{"formula": "TaTi3FeSbO11", "sg": "P-1, No. 2", "xc": "ML-r2SCAN+U", "shear modulus G [GPa]": 69}
{"formula": "Sr5V4Ni5As6O35", "sg": "C2", "xc": "ML-r2SCAN+U and HSE06", "clamped-ion dielectric permittivity ε(∞)": 3.53}